| Crystal | Space group | Case | Theory | Result |
|---|---|---|---|---|
| Si4B6Os5W3S2 | R3m | - | ML-DFT (r2SCAN) | predicted band gap 0.00 eV |
| Cd2SeTe(110) with a NbIr overlayer | - | - | ML-DFT (r2SCAN) | interface energy 1.08 J/m² |
| Sc2BeSi3 | Fmmm | (211) surface | ML-DFT (r2SCAN) | work function 4.23 eV |
| K8TeIO24 | Aem2 | - | ML-DFT (r2SCAN) | mean electron mass 18.3 m_e |